Zn3Tl2S4 in Imm2 by ML-r2SCAN and r2SCAN+rVV10 -> birefringence 0.122
HfY2CaO6 in P2_1/c by ML-HSE06, of the electrons alone, at long wavelengths -> birefringence 0.054
CdGe2TeO6 in C2/c by ML-HSE06 -> birefringence 0.137
CrCuBaS3 in Cmcm by ML-HSE06 -> birefringence 0.460
calcium molybdenum oxide in P2/c by ML-r2SCAN+U, of the electrons alone, at long wavelengths -> birefringence 0.148
ZnMnCr4S8 in F-43m by ML-HSE06 -> birefringence 0.000
NiHf11O24 in P-1 by ML-HSE06 -> birefringence 0.176
Li3TeSF5 in P63mc by ML-HSE06 -> birefringence 0.219
WMo3O4S4 in R3m by ML-HSE06 -> birefringence 1.430
Dy6Mg2HgS12 in P1 by ML-r2SCANh, of the electrons alone, at long wavelengths -> birefringence 0.054
ZrAl4O8 in C2/m by ML-r2SCANh, of the electrons alone, at long wavelengths -> birefringence 0.084
SrCa2As2O8 in R-3m by ML-HSE06, of the electrons alone, at long wavelengths -> birefringence 0.014
SrGeSiS4 in P21/m by ML-r2SCAN and r2SCAN+rVV10 -> birefringence 0.196
YAsS3 in Pna21 by ML-r2SCAN -> birefringence 0.097
Li3NdSe2SO2 in P-1 by ML-HSE06 -> birefringence 0.546
ScAsO3 in R3m by ML-r2SCAN, of the electrons alone, at long wavelengths -> birefringence 0.089
Sr2NaIO6 in Fm-3m by ML-HSE06 -> birefringence 0.004
PtNi6O8 in Fm-3m by ML-r2SCAN -> birefringence 0.005
NbTiAcO6 in C2 by ML-HSE06 -> birefringence 0.169
okayamalite (Ca2SiB2O7) by ML-HSE06 -> birefringence 0.015
beta-trilithium vanadate by ML-r2SCAN, of the electrons alone, at long wavelengths -> birefringence 0.031
BaPoO3 in Pnma by ML-r2SCAN, of the electrons alone, at long wavelengths -> birefringence 0.107
Bi4Fe3Y9Te6O18 in Pnma by ML-HSE06, of the electrons alone, at long wavelengths -> birefringence 0.252
europium hydride chloride in P4/nmm by ML-r2SCAN and r2SCAN+rVV10 -> birefringence 0.034
CdBe3Te4 in I-42m by ML-r2SCAN -> birefringence 0.020
RuMgTm2O6 in P1 by ML-r2SCAN and HSE06 -> birefringence 0.093
Sn2IrWTa2 in I-42d by ML-HSE06 -> birefringence 0.015
TiNbO7P in P2_1 by ML-HSE06 -> birefringence 0.107
KHoW2O8 in C2/c by ML-r2SCAN -> birefringence 0.066
AgRb2PS4 in P-1 by ML-r2SCAN and r2SCAN+rVV10 -> birefringence 0.128
SrLiF3 in Pm-3m by ML-HSE06 -> birefringence 0.002
CrInTeO6 in P-31c by ML-r2SCAN+U and HSE06 -> birefringence 0.171